Rough figures, taken from calculations and perturbed at random

{"compound": "polar orthorhombic HfO2", "system": "1NN complex of N substituting for O with the Si-on-Hf substitution", "method": "approximate HSE06", "remark": "N_O–Si_Hf(-6) may not be converged; some electrons of N_O–Si_Hf(-6) may be the host's own", "binding energy (positive if they attract) (Fermi level at the conduction band's bottom) [eV]": 0.7}